Approximate values: calculated results with some random noise added.

For a N–W defect pair (N_S–W_Mo) in 2H-molybdenum disulfide, the pair binding energy (energy released on pairing) for (N_S–W_Mo)^0 from N_S^0 + W_Mo^0 expected from approximate r2SCAN is about 0.05 eV.
In the case of F on O's site next to N on O's site in alpha-quartz GeO2 (P3121) (remark: F_O–N_O(+1) has rearranged away from the named sites), the pair binding energy (energy released on pairing) for (F_O–N_O)^+ from F_O^+ + N_O^0 from approximate PBE0 is about -0.12 eV.
In approximate r2SCAN, the pair binding energy (energy released on pairing) for (In_Si–Pt_Si)^0 from In_Si^- + Pt_Si^+ associated with an In–Pt defect pair (In_Si–Pt_Si) in diamond cubic silicon is 0.79 eV.
Here the pair binding energy (energy released on pairing) for Fermi energy at mid-gap for a Bi–Ga defect pair (Bi_Si–Ga_Si) in diamond cubic silicon is given by approximate HSE06 as 0.8 eV.
For a Nb–Y defect pair (Nb_Ti–Y_Ti) in anatase (titanium dioxide), the pair binding energy (energy released on pairing) for (Nb_Ti–Y_Ti)^0 from Nb_Ti^+ + Y_Ti^- at the approximate HSE06 level of theory is about 0.30 eV.
Modelling a Nb–Si defect pair (Nb_Hf–Si_Hf) in monoclinic hafnium oxide (P21/c) with approximate HSE06, one finds that the pair binding energy (energy released on pairing) for Fermi level at the host's own trapped hole's level is about -0.01 eV.
Checked the approximate HSE06 pair binding energy (energy released on pairing) for (Al_Hf–Sc_Hf)^2- from Al_Hf^- + Sc_Hf^- for an Al–Sc defect pair (Al_Hf–Sc_Hf) in HZO (Pc, alloy with ordered site occupancy) and got -0.13 eV.
Checked the approximate HSE06 pair binding energy (energy released on pairing) for (B_Al–Be_Al)^0 from B_Al^0 + Be_Al^0 for a B–Be defect pair (B_Al–Be_Al) in w-aluminum nitride and got 0.9 eV.
Method: approximate HSE06; property: pair binding energy (energy released on pairing) for Fermi energy at the conduction band edge; structure: an Al–Pt defect pair (Al_Si–Pt_Si) in diamond cubic silicon (Fd-3m); value: 0.37 eV.
For reference, the approximate HSE06 pair binding energy (energy released on pairing) for (As_Si–F_i)^2+ from As_Si^+ + F_i^+ for an As–F defect pair (As_Si–F_i) in zinc-blende GeSi (alloy with ordered site occupancy) (remark: As_Si–F_i(+2) can rearrange into a lower defect; F_i(+1) can rearrange into a lower defect; F_i can rearrange into a lower defect) is about -0.22 eV.
If approximate r2SCAN is used for Sn on Si's site next to interstitial Na in α-quartz SiO2 (P3221) (remark: the host may rearrange around Sn_Si–Na_i(-1); the host may rearrange around Na_i(-1)), the resulting pair binding energy (energy released on pairing) for (Sn_Si–Na_i)^- from Sn_Si^0 + Na_i^- is about 4.08 eV.
Property: pair binding energy (energy released on pairing) for (N_O–Nb_Zr)^2- from N_O^- + Nb_Zr^-; system: a N–Nb defect pair (N_O–Nb_Zr) in monoclinic zirconia; approximate HSE06 value: about -0.13 eV.
We report the approximate HSE06 pair binding energy (energy released on pairing) for Fermi energy at the conduction band edge for a Ga–N defect pair (Ga_Zn–N_O) in B4 zinc oxide as 1.10 eV.
With exchange and correlation described by approximate HSE06, the pair binding energy (energy released on pairing) for (Si_Hf–Si_Hf)^+ from Si_Hf^0 + Si_Hf^+ for a Si–Si defect pair (Si_Hf–Si_Hf) in hafnium silicate (I41/amd) is 1.43 eV.
